Learned estimates of DFT results for real and hypothetical materials (not first-principles results).

ML-r2SCAN+rVV10 with HSE06 band edges run on Cu₂ZnSrSe₄(101) (I4̄2m) with an AlGaN₂(010) (Pmc2₁) [wurtzite (10-10)] overlayer finished: valence-band edge of the film above that of the substrate = -1.20 eV
ML-r2SCAN+rVV10 with HSE06 band edges run on RbBr(100) (Fm3̄m) with a Sr₂Ta₂O₇(010) (Cmcm) overlayer finished: valence-band edge of the film above that of the substrate = -0.42 eV
ML-r2SCAN+rVV10 with HSE06 band edges run on Ta₃N₅(001) (Cmcm) with a Rb₂TeCl₆(100) (Fm3̄m) overlayer finished: valence-band edge of the film above that of the substrate = -1.63 eV
ML-r2SCAN+rVV10 with HSE06 band edges run on Ba₂ZnN₂(001) (I4/mmm) with a ZnO(101̄0) (P6₃mc) overlayer finished: valence-band edge of the film above that of the substrate = -2.03 eV
ML-r2SCAN+rVV10 with HSE06 band edges run on BaWO₄(101) (I4₁/a) with a SnSe(010) (Cmcm) overlayer finished: valence-band edge of the film above that of the substrate = 3.18 eV
ML-r2SCAN+rVV10 with HSE06 band edges run on HfPdSn(110) (F4̄3m) with a K₂O(110) (Fm3̄m) overlayer finished: valence-band edge of the film above that of the substrate = -2.80 eV
ML-r2SCAN+rVV10 with HSE06 band edges run on R-3m TlErS2(0001) on Fd-3m MgAl2O4(110) (remark: 4f levels left out) finished: valence-band edge of the film above that of the substrate = 3.65 eV
ML-r2SCAN+rVV10 with HSE06 band edges run on NdNbO₄(221̄) (C2/c) with a Cu₃TaTe₄(110) (P4̄3m) overlayer (remark: 4f levels left out) finished: valence-band edge of the film above that of the substrate = 3.32 eV